# Values estimated by a neural network for possibly hypothetical materials

We ran ML-r²SCAN+rVV10 with HSE06 band edges on trigonal SrMg2Bi2 (10-11) deposited on cubic InAs (110), fit 2 and found that its valence-band offset (film minus the substrate) is 0.83 eV.
We ran ML-r²SCAN+rVV10 with HSE06 band edges on single-layer SnSe2 on an Ir (111) electrode (remark: this method failed a lab check) and found that its Schottky barrier Φ_n is 0.11 eV.
We ran ML-r²SCAN+rVV10 with HSE06 band edges on defect chalcopyrite ZnAl2Te4 (100) with an orthorhombic Co2Si (001) overlayer (remark: this method failed a lab check) and found that its Schottky barrier Φ_n is 1.61 eV.
We ran ML-r²SCAN+rVV10 with HSE06 band edges on TiAl (101) bonded to Ca-terminated CaSnO3 (010) and found that its Schottky barrier Φ_n is -0.05 eV.
We ran ML-HSE06 on the (10-1) surface of Al3VO6 (C2) (from the bulk band edges) and found that its ionization potential is 6.15 eV.
When an amorphous Tm0.7B0.3O1.29N0.14/GaN stack is calculated with ML-r²SCAN with hybrid band edges (remark: a learned potential made the glass; this method failed a lab check; 4f levels left out), the conduction-band offset (insulator minus the semiconductor) is 2.08 eV.
We ran ML-r²SCAN+rVV10 on As1 Ga4 In3 O13 (R-3, No. 148) and found that its m_h* is 7.1 m0.
We ran ML-r²SCAN+rVV10 on amorphous zirconium zinc lead oxide (Zn/(Zr+Zn+Pb) = 0.35, Pb/(Zr+Zn+Pb) = 0.21) (remark: a learned potential made the glass) and found that its formation energy E_f is -2.65 eV atom⁻¹.
When the (101) surface of Tb6FeBi2 (P-421m) is calculated with ML-RPBE, the RPBE adsorption energy of H is -0.95 eV.
When Pnma PtGe(011) on R-3m B(11-20) is calculated with ML-r²SCAN+rVV10 with HSE06 band edges (remark: this method failed a lab check), the Schottky barrier Φ_n is 2.06 eV.
When a pair of Ta_W and W_Ta antisite defects in zirconium tantalum tungsten carbide Zr2TaW3C3 (P4/mmm, No. 123) (charge: 0) is calculated with ML-r²SCAN, the energy required to interchange two atoms on nearby lattice sites is -0.17 eV.
We ran ML-HSE06+SOC on the interface of Hg0.1875Mg0.8125S0.3125Se0.6875 with Zn0.5625Mg0.4375S0.4375Te0.5625, pseudomorphic on Zn0.125Cd0.875Se(001) (remark: this method failed a lab check) and found that its conduction-band offset (second layer minus the first layer) is 0.65 eV.